Surrogate-model predictions

Crystal & System & Method & Remark & Result \\
\hline
cubic BN & In_B substitution paired with Nb substituting for B & ML-HSE06 & shallow levels aren't counted & transition level above valence band (-1/-2) 5.57 eV \\
wurtzite AlN & nearest-neighbour configuration of a single Mn interstitial and the N_i defect & ML-estimated HSE06 & - & reaction energy gain for Mn_i(+1) + N_i(0) → Mn_i–N_i(+1) 2.28 eV \\